interface of In0.3125Al0.4375Ga0.25N with Al0.0625Ga0.9375N, pseudomorphic on Al0.25Ga0.75N(0001)
functional: ML-HSE06 + spin-orbit coupling
remark: this method failed a lab check
valence band discontinuity ΔEv (positive if higher in In0.3125Al0.4375Ga0.25N): 0.17 eV

orthorhombic ScZrO3 (space group No. 62), interstitial O (O_i) diffusion, ion charge: -2, path: the easiest
functional: ML-r2SCAN+U on a learned potential's paths
E_mig: 0.88 eV

trigonal BaFe6Pb4 (space group No. 164)
functional: ML-DFT (r2SCAN)
predicted band gap Eg: 0.00 eV

hexagonal molybdenum mononitride (MoN) (space group No. 194)
functional: ML-DFT (r2SCAN)
room-temperature resistivity: 18.6 μΩ·cm

orthorhombic ZnBi (space group No. 61)
functional: ML-DFT (r2SCAN)
directionally averaged lattice thermal conductivity κl at room temperature for a monoisotopic composition (Peierls–Boltzmann equation, r2SCAN): 1.30 W m-1 K-1

P4mm PbTiO3(100) on F-43m TiCoSb(110)
functional: ML-r2SCAN+rVV10
remark: this method failed a lab check
work of separation: 1.65 J m⁻²

PtGe(001)/Pd4Se(100) junction
functional: ML-r2SCAN+rVV10
remark: this method failed a lab check
work of separation: 3.12 J m⁻²

monoclinic Y2Au5Ge3(100) slab (space group No. 5)
functional: ML-DFT (r2SCAN)
surface energy σ: 0.88 J m⁻²